Surrogate-model predictions

2H-WS2 [P63/mmc], Al on W's site next to Sr on W's site
functional: ML-estimated HSE
remark: shallow levels aren't counted
E_c − ε(-2/-3): 0.62 eV

orthorhombic HfO2 [Pca2_1, #29], interstitial manganese neighboring a substitutional tungsten impurity at the hafnium site
functional: surrogate HSE
remark: shallow levels aren't counted
E_c − ε(+2/+1): 2.89 eV

wurtzite GaN [P63mc], F on N's site next to K on Ga's site
functional: ML-predicted HSE
remark: shallow levels aren't counted
E_c − ε(+2/+1): 2.97 eV